Ba4AgAu3 (Pmm2) by ML-DFT-r2SCAN -> shear modulus of elasticity 13 GPa
LaV deposited on Al2O3, with 4.5 interfacial O atoms per nm² by ML-DFT-r2SCAN (remark: a learned potential made the glass; this method failed a lab check) -> effective gate work function φm,eff 3.1 eV
YNiGa4 (Cmcm), (112) surface plane by ML-DFT-r2SCAN -> electron work function 4.2 eV
a-SiO2-MgO (49 mol% MgO, balance SiO2) by ML-DFT-r2SCAN (remark: a learned potential made the glass) -> energy of formation (E_form) -2.9 eV per atom
AlPSe4 (P-42c), at 300 K by ML-r²SCAN+rVV10 -> monoisotopic lattice thermal conductivity 2.1 W m⁻¹ K⁻¹
amorphous SiO2/HfO2 stack with an oxide layer whose cations are 75% beryllium and 25% molybdenum by ML-DFT-r2SCAN (remark: a learned potential made the glass; this method failed a lab check; the HfO2 is largely crystalline) -> Vth shift 0.08 V
amorphous Ga9In4Se40S47 by ML-r²SCAN+rVV10 (remark: a learned potential made the glass) -> formation energy relative to the pure elements -0.1 eV per atom
Y9SiNi2RuRh3Au2 (P-62m) by ML-DFT-r2SCAN -> shear modulus of elasticity 32 GPa
Ca in Ru at 850 K by ML-DFT-r2SCAN -> segregation free energy at grain boundaries (ΔF_seg) -1.1 eV
C3H3NO2S2 (P-1) by ML-DFT-HSE06 -> estimated band gap Eg 2.9 eV
W alloyed with C (T = 550 K) by ML-DFT-r2SCAN -> segregation free energy at grain boundaries (ΔF_seg) -2.8 eV
BaLu2S4 (Cmcm) by ML-DFT-r2SCAN -> conduction-band effective mass 0.5 m0
In0.25Ga0.75As/In0.1875Al0.8125As on AlP(001) by ML-HSE06 with spin–orbit coupling (remark: this method failed a lab check) -> CBO (In0.1875Al0.8125As − In0.25Ga0.75As) -0.1 eV
1L MoSSe (S side down)/NbSe2 by ML-r²SCAN+rVV10 with HSE06 band edges (remark: this method failed a lab check) -> ΦBn 1.2 eV
Sc3Pd2Zn3 (P-62m) by ML-DFT-r2SCAN -> estimated band gap Eg 0.0 eV
Y8Mg4ZnAg (P312) by ML-DFT-r2SCAN -> free-carrier plasma frequency 1.9 eV
Ca2Pt3CuGe4 (P-4m2) by ML-DFT-r2SCAN -> shear modulus of elasticity 28 GPa
Mo3B2 (P4/mbm) by ML-DFT-PBEsol -> compression modulus 321 GPa
BiSbXeF12 (P21) by ML-DFT-HSE06 -> estimated band gap Eg 4.3 eV
ZnO (10-10)–WIr3 interface by ML-r²SCAN with HSE06 band edges (remark: this method failed a lab check) -> ΦBn 0.1 eV
Ru(0001) on TiO2(001) (brookite structure) by ML-r²SCAN+rVV10 with HSE06 band edges -> ΦBn 0.8 eV
Rb2Cd2Ti2O7 (P-3m1) by ML-DFT-r2SCAN -> compression modulus 82 GPa
a-SiO2-ZnO-P2O5 (38.8 mol% ZnO and 2 mol% P2O5, balance SiO2) by ML-DFT-r2SCAN (remark: a learned potential made the glass) -> total dielectric constant (electronic + ionic) 6.2
BeTe (001)–GdB6 interface by ML-DFT-r2SCAN -> interfacial energy per unit area (γ_int) 0.6 J m⁻²
Fe3N on amorphous ZrO2 with 4.5 O/nm² between them by ML-DFT-r2SCAN (remark: a learned potential made the glass) -> unrelaxed work of separation 3.1 J m⁻²
Zn (0001) on LaOCl (001) (matlockite type) by ML-r²SCAN+rVV10 with HSE06 band edges -> ΦBn 1.7 eV
a-In3S71Te26 by ML-r²SCAN+rVV10 (remark: a learned potential made the glass) -> ρ 3.4 g/cm³
Zn0.5Mg0.5S0.0625Se0.9375–Zn0.6875Cd0.3125S heterointerface on a (110) AlAs substrate by ML-HSE06 with spin–orbit coupling (remark: this method failed a lab check) -> CBO (Zn0.6875Cd0.3125S − Zn0.5Mg0.5S0.0625Se0.9375) -0.5 eV
Sc3Pd4In (R-3m) by ML-DFT-r2SCAN -> bulk resistivity at room temperature 31 uOhm cm
SrTiTeO5 (P2), O migration by the vacancy mechanism, charge: -2, path: the easiest by ML-r²SCAN+rVV10 on a learned potential's paths -> migration barrier Em 0.6 eV
Cr4SnSe8 (R-3m) by ML-DFT-r2SCAN -> shear modulus of elasticity 23 GPa
UHg13 (Fm-3c), (100) surface plane by ML-DFT-r2SCAN -> electron work function 4.0 eV